Estimated by a model fitted to DFT

film of Sr(101̄0) on tetragonal ZrO₂(101) / ML-r2SCAN+rVV10 (remark: this method failed a lab check: work of separation) / work of separation: 0.9 J/m²